ScNiPtGa (P-3m1) was studied in ML-r²SCAN, where its worst-axis ρ0λ equals 17.0 ×10⁻¹⁶ Ω m².
Sc₄Rh₂CuPt (No. 166) was studied in ML-r²SCAN, where its worst-axis ρ0λ equals 11.7 ×10⁻¹⁶ Ω m².
Within ML-r²SCAN, Sr₆FeZn₅ (No. 65) is found to have a worst-axis ρ0λ of 29.3 ×10⁻¹⁶ Ω m².
Pt₃As₅ (No. 65) was studied in ML-r²SCAN, where its worst-axis ρ0λ equals 29.6 ×10⁻¹⁶ Ω m².
Within ML-r²SCAN, La₂NiAg₃ (No. 25) is found to have a worst-axis ρ0λ of 18.2 ×10⁻¹⁶ Ω m².
Y₂Nb₄Sn₃C₃ (No. 15) was studied in ML-r²SCAN, where its worst-axis ρ0λ equals 35.1 ×10⁻¹⁶ Ω m².
Within ML-r²SCAN, Sc4Pt2MgZn (R-3m) is found to have a worst-axis ρ0λ of 18.7 ×10⁻¹⁶ Ω m².
Within ML-r2SCAN+rVV10, Ga₂SiTe₇As₃ (No. 36) is found to have a worst-axis ρ0λ of 255 ×10⁻¹⁶ Ω m².